Output of a DFT surrogate for materials that may not exist

* monolayer BiOBr on Ta2Se: ML-r2SCAN+rVV10 W_ad (unrelaxed) 0.3 J m-2
* monolayer MoSSe (S side down) on RhTe2: ML-r2SCAN+rVV10 W_ad (unrelaxed) 0.3 J m-2
* monolayer WSSe (Se side down) in contact with HfSiS: ML-r2SCAN+rVV10 W_ad (unrelaxed) 0.3 J m-2
* monolayer antimonene in contact with Mg(0001): ML-r2SCAN+rVV10 W_ad (unrelaxed) 0.5 J m-2
* monolayer HfSe2 on TiN(110): ML-r2SCAN+rVV10 W_ad (unrelaxed) 1.4 J m-2
* monolayer MoSSe (Se side down) in contact with Au(111): ML-r2SCAN+rVV10 W_ad (unrelaxed) 0.6 J m-2
* monolayer SnSe in contact with Ni(111): ML-r2SCAN+rVV10 W_ad (unrelaxed) 1.7 J m-2
* monolayer WSSe (S side down) in contact with Ti2CCl2: ML-r2SCAN+rVV10 W_ad (unrelaxed) 0.3 J m-2
* monolayer BiOBr in contact with Al(111): ML-r2SCAN+rVV10 W_ad (unrelaxed) 0.3 J m-2
* monolayer arsenene on Pd(110): ML-r2SCAN+rVV10 W_ad (unrelaxed) 2.6 J m-2
* monolayer ZrS2 on NbSe2: ML-r2SCAN+rVV10 W_ad (unrelaxed) 0.3 J m-2
* monolayer HfSe2 in contact with Ta(110): ML-r2SCAN+rVV10 W_ad (unrelaxed) 1.9 J m-2
* monolayer GaTe on Ca2N: ML-r2SCAN+rVV10 W_ad (unrelaxed) 1.5 J m-2
* monolayer WSe2 in contact with ZrC(100): ML-r2SCAN+rVV10 W_ad (unrelaxed) 0.5 J m-2
* monolayer SnSe2 on ZrN(100): ML-r2SCAN+rVV10 W_ad (unrelaxed) 2.4 J m-2
* monolayer Sb2Te3 in contact with ZrSiTe: ML-r2SCAN+rVV10 W_ad (unrelaxed) 0.3 J m-2
* monolayer WSi2N4 on ZrSiSe: ML-r2SCAN+rVV10 W_ad (unrelaxed) 0.3 J m-2
* monolayer WSe2 in contact with NiTe2: ML-r2SCAN+rVV10 W_ad (unrelaxed) 0.3 J m-2
* monolayer TiS3 in contact with Al(110): ML-r2SCAN+rVV10 W_ad (unrelaxed) 2.1 J m-2
* monolayer MoSe2 in contact with Cr(100): ML-r2SCAN+rVV10 W_ad (unrelaxed) 2.1 J m-2
* monolayer BiOCl in contact with Pb(111): ML-r2SCAN+rVV10 W_ad (unrelaxed) 0.3 J m-2
* monolayer SnSe in contact with TiTe2: ML-r2SCAN+rVV10 W_ad (unrelaxed) 0.4 J m-2
* monolayer MoS2 in contact with ZrSiSe: ML-r2SCAN+rVV10 W_ad (unrelaxed) 0.3 J m-2
* monolayer α-In2Se3 (tetrahedral In down) in contact with Y(0001): ML-r2SCAN+rVV10 W_ad (unrelaxed) 5.8 J m-2
* monolayer BiOI on Ti2CCl2: ML-r2SCAN+rVV10 W_ad (unrelaxed) 0.2 J m-2
* monolayer SnS on Ti3C2Cl2: ML-r2SCAN+rVV10 W_ad (unrelaxed) 0.3 J m-2
* monolayer BiOCl in contact with Ti2CCl2: ML-r2SCAN+rVV10 W_ad (unrelaxed) 0.2 J m-2
* monolayer PdSe2 in contact with VSe2: ML-r2SCAN+rVV10 W_ad (unrelaxed) 0.3 J m-2
* monolayer WSe2 in contact with IrO2(110): ML-r2SCAN+rVV10 W_ad (unrelaxed) 0.5 J m-2
* monolayer BiOI on Au(110): ML-r2SCAN+rVV10 W_ad (unrelaxed) 0.5 J m-2
* monolayer BiOBr in contact with PdBi2: ML-r2SCAN+rVV10 W_ad (unrelaxed) 0.3 J m-2
* monolayer SnS2 in contact with TiN(100): ML-r2SCAN+rVV10 W_ad (unrelaxed) 1.2 J m-2